Surrogate-model predictions

estimated r²SCAN+rVV10 run on film of hexagonal NbSi2(10-11) on hexagonal MnTe(10-10) (remark: this method failed a lab check: work of separation) finished: work of separation = 1.27 J/m^2